Compound  Symmetry  Case  Theory  Result
Zr6PtSb2  No. 189  V_Pt^{0} defect, Pt-rich  ML-r2SCAN  change in total magnetic moment 0.00 μ_B
SrAsSe3  No. 14  -  ML-r2SCAN+rVV10  elastic modulus c13 22 GPa